Machine-learning estimates for materials that may not exist (not first-principles results)

Calculations on MgNiPdO4 (Imma) (temperature: 300 K) with ML-r2SCAN+U yield a median heat-carrier lifetime of 45 ps.
With ML-r2SCAN, we obtain for V3Fe5Zn2 (P4/nmm) a ratio of bulk to shear moduli (K/G) of 1.68.
Calculations on Sc4Pt3Zr (P4/mmm) with ML-r2SCAN yield an interband imaginary permittivity ε″ at 3 eV of 5.82.
Calculations on Zn4PdAl (I422) with ML-r2SCAN yield a shear wave velocity of 2.11 km/s.
Calculations on trigonal Sb2Te(0001) on an orthorhombic BaZnF4(010) substrate with ML-r2SCAN+rVV10 yield a dipole-induced potential shift at the interface of 0.08 eV.
With ML-r2SCAN, we obtain for Mg3Pt4As7 (C2/m) an interband imaginary permittivity ε″ at 5 eV of 9.7.
Calculations on C10H8Cl2N2CdHg (R3m) with ML-r2SCAN+rVV10 shifted to the HSE06 gap yield a double refraction at long wavelengths of 0.192.
Calculations on Na5Nd4Ge4O16F (I-4) (temperature: 300 K) with ML-r2SCAN yield a median group velocity of heat-carrying phonons of 2.43 km/s.